Surrogate-model predictions

Crystal & Theory & Remark & Result \\
\hline
film of V$_{2}$C(010) [Pbcn] on MgAu(110) [Pm$\bar{3}$m] & ML-predicted r²SCAN+rVV10 & - & work per unit area to separate the interface into two free surfaces 2.68 J/m^2 \\
film of LaSn$_{3}$(110) [Pm$\bar{3}$m] on Al(110) [Fm$\bar{3}$m] & ML-predicted r²SCAN+rVV10 & - & work per unit area to separate the interface into two free surfaces 1.44 J/m^2 \\
P4132 Mo3Al2C(110) on Fm-3m Co2FeAl(110) & ML-predicted r²SCAN+rVV10 & - & work per unit area to separate the interface into two free surfaces 3.79 J/m^2 \\
film of FeCo(110) [Pm$\bar{3}$m] on HfMo$_{2}$(110) [Fd$\bar{3}$m] & ML-predicted r²SCAN+rVV10 & - & work per unit area to separate the interface into two free surfaces 4.44 J/m^2 \\
Fe(110) on C54-type TiSi$_{2}$(001) & ML-predicted r²SCAN+rVV10 & this method has passed no lab check, and failed one on pairs that react & reversible work per unit area to separate the interface into two free surfaces 4.63 J/m^2 \\
film of HfC(100) [Fm$\bar{3}$m] on K$_{2}$Te(110) [Fm$\bar{3}$m] & ML-predicted r²SCAN+rVV10 & this method failed a lab check: work of separation & work per unit area to separate the interface into two free surfaces 0.45 J/m^2 \\
film of Mg(0001) [P6$_{3}$/mmc] on RbSmS$_{2}$(10$\bar{1}$4) [R$\bar{3}$m] & ML-predicted r²SCAN+rVV10 & this method failed a lab check: work of separation & work per unit area to separate the interface into two free surfaces 0.63 J/m^2 \\
film of TaC(100) [Fm$\bar{3}$m] on Pd$_{3}$S(111) [Cmcm] & ML-predicted r²SCAN+rVV10 & - & work per unit area to separate the interface into two free surfaces 2.79 J/m^2 \\
film of NbIr$_{3}$(111) [Pm$\bar{3}$m] on YB$_{2}$(10$\bar{1}$1) [P6/mmm] & ML-predicted r²SCAN+rVV10 & - & work per unit area to separate the interface into two free surfaces 3.94 J/m^2 \\
Imm2 SrSi6N8(100) on R-3m RbLaSe2(10-14) & ML-predicted r²SCAN+rVV10 & - & work per unit area to separate the interface into two free surfaces 1.58 J/m^2 \\
film of Ru(10$\bar{1}$0) [P6$_{3}$/mmc] on CaCd$_{2}$P$_{2}$(10$\bar{1}$1) [P$\bar{3}$m1] & ML-predicted r²SCAN+rVV10 & this method failed a lab check: work of separation & work per unit area to separate the interface into two free surfaces 2.39 J/m^2 \\
film of PtCoO$_{2}$(0001) [R$\bar{3}$m] on WS$_{2}$(0001) [P6$_{3}$/mmc] & ML-predicted r²SCAN+rVV10 & this method failed a lab check: work of separation & work per unit area to separate the interface into two free surfaces 2.18 J/m^2 \\